Estimated by a model fitted to DFT

tetragonal ZrAl$_3$ (001) grown on orthorhombic Te$_2$SO$_7$ (010) was studied in ML-estimated r2SCAN+rVV10 (remark: this method failed a lab check: work of separation), where its work of separation equals 0.65 J/m².

C15 MgCu$_2$ (110) grown on orthorhombic NiSi (001) was studied in ML-estimated r2SCAN+rVV10, where its work of separation equals 3.25 J/m².

Within ML-estimated r2SCAN+rVV10, cubic LaMg$_2$ (100) grown on hexagonal Pt$_2$B (0001) is found to have a work of separation of 3.32 J/m².

δ-Ni$_2$Si (100) grown on cubic AlP (110) was studied in ML-estimated r2SCAN+rVV10 (remark: this method failed a lab check: work of separation), where its work of separation equals 2.24 J/m².

hexagonal VB$_2$ (10$\bar{1}$2) grown on fcc Au (100) was studied in ML-estimated r2SCAN+rVV10, where its work of separation equals 3.32 J/m².

the In (101)/wurtzite-type GaN (11$\bar{2}$0) interface was studied in ML-estimated r2SCAN+rVV10 (remark: this method failed its lab check), where its work of separation equals 1.18 J/m².

Within ML-estimated r2SCAN+rVV10, orthorhombic TiGe$_2$ (010) grown on fcc Cu (100) is found to have a work of separation of 2.5 J/m².

Within ML-estimated r2SCAN+rVV10, bcc Cs (110) grown on cubic Fe (110) is found to have a work of separation of 0.94 J/m².

Within ML-estimated r2SCAN+rVV10, tetragonal Sn (100) grown on orthorhombic SiSe$_2$ (100) (remark: this method failed a lab check: work of separation) is found to have a work of separation of 0.21 J/m².

monoclinic TaAs$_2$ (20$\bar{1}$) grown on hexagonal Hf (0001) was studied in ML-estimated r2SCAN+rVV10, where its work of separation equals 4.09 J/m².

Within ML-estimated r2SCAN+rVV10, Pm-3m FeNi3(110) on Fm-3m Ni(111) is found to have a work of separation of 3.95 J/m².

Within ML-estimated r2SCAN+rVV10, hexagonal Co (10$\bar{1}$0) grown on rhombohedral ScCl$_3$ (0001) (remark: this method failed a lab check: work of separation) is found to have a work of separation of 0.45 J/m².

Within ML-estimated r2SCAN+rVV10, tetragonal Ca$_2$ZnN$_2$ (110) grown on rhombohedral MgCN$_2$ (01$\bar{1}$2) is found to have a work of separation of 0.66 J/m².

cubic TiC (100) grown on monoclinic Ta$_2$Se$_3$ (10$\bar{1}$) was studied in ML-estimated r2SCAN+rVV10, where its work of separation equals 0.46 J/m².

L21 Co$_2$FeAl (100) grown on WC-type MoP (10$\bar{1}$0) was studied in ML-estimated r2SCAN+rVV10, where its work of separation equals 4.18 J/m².

cubic InP (100) grown on cubic CdSe (100) was studied in ML-estimated r2SCAN+rVV10, where its work of separation equals 2.51 J/m².

cubic ZnSe$_2$ (100) grown on cubic KZnF$_3$ (100) was studied in ML-estimated r2SCAN+rVV10, where its work of separation equals 0.4 J/m².

NaCl-type NdTe (100) grown on cubic TiNiSn (110) was studied in ML-estimated r2SCAN+rVV10 (remark: this method failed a lab check: work of separation), where its work of separation equals 1.69 J/m².

R-3m PtCoO2(0001) on P63/mcm Ti5Si3(0001) was studied in ML-estimated r2SCAN+rVV10, where its work of separation equals 6.57 J/m².

Within ML-estimated r2SCAN+rVV10, tetragonal BaNb$_4$O$_6$ (001) grown on tetragonal TiAlN$_2$ (001) [rock salt (100)] is found to have a work of separation of 3.04 J/m².

Within ML-estimated r2SCAN+rVV10, rhombohedral Bi (0001) grown on tetragonal YB$_4$ (100) is found to have a work of separation of 1.48 J/m².

Pt3Sn(111) on W5Si3(101) (W5Si3 structure) was studied in ML-estimated r2SCAN+rVV10 (remark: this method has passed no lab check, and failed one on pairs that react), where its work of separation equals 3.65 J/m².

tetragonal WSi$_2$ (001) grown on orthorhombic Hf$_3$AlN (001) was studied in ML-estimated r2SCAN+rVV10, where its work of separation equals 3.65 J/m².

the Rh (111)/W-terminated CuAl2-type W$_2$B (001) interface was studied in ML-estimated r2SCAN+rVV10 (remark: this method has passed no lab check, and failed one on pairs that react), where its work of separation equals 6.26 J/m².